Machine-learning estimates, not calculations

baddeleyite (zirconia), K_Zr-Mn_i; surrogate HSE06; binding energy of the complex for K_Zr^- + Mn_i^4+ → (K_Zr–Mn_i)^3+ (positive = bound): 1.33 eV
3C-silicon carbide (F-43m), Al_Si-Be_Si; ML-predicted HSE06; binding energy of the complex for Al_Si^- + Be_Si^- → (Al_Si–Be_Si)^2- (positive = bound): -0.39 eV
monoclinic hafnium oxide, Ba_Hf-C_Hf; ML-HSE06; binding energy of the complex for neutral defects (positive = bound): 2.4 eV
diamond cubic silicon (Fd-3m), S_Si-Mn_i; surrogate HSE06; binding energy of the complex for EF at the CBM (positive = bound): 1.5 eV